Estimates, from a fitted model

Actually the ML-estimated bulk modulus of Ca0.98Sr0.02CO3 is 68 GPa.
As a reference point, Li0.9Fe0.1ZnP (space group F-43m, #216) has an ML-estimated fundamental gap of 2.04 eV.
Moreover, GeC has an ML-estimated static dielectric constant ε(0) of 11.1.
Sr2Co3P2O2 exhibits an ML-estimated Debye temperature of 318 K.
The reference value for the ML-estimated average volume per atom of CeV4PSe6O19 is 16.83 Å³.
fwiw the ML-estimated refractive index n of Cs2SeBr6 is 2.42
Meanwhile, the ML-estimated band-gap energy of AgBr0.9F0.1 is 2.3 eV.
In Si2PbBr10 the ML-estimated melting point is 390 kelvins at room temperature.